formula & symmetry & case & method & result \\
\hline
YScTiPbO$_{8}$ & Cmmm, No. 65 & at 300 K & ML-r2SCAN & coherences' conductivity κ$_{C}$ as a percentage of total lattice thermal conductivity 9 \\
Hf$_{6}$Ag$_{2}$SnTe$_{3}$S$_{8}$ & P$\bar{6}$m2, No. 187 & - & ML-r2SCAN+rVV10 & interband ε$_{2}$ averaged over 800–2500 nm 9 \\
Bi6In4Dy & No. 146 & - & ML-r2SCAN+rVV10 & Debye temperature T$_{D}$ 105 K \\
AgMn$_{3}$AlO$_{8}$ & R$\bar{3}$m, No. 166 & - & ML-HSE06 & FM stabilisation energy against the most favourable competing order -3 meV per magnetic atom \\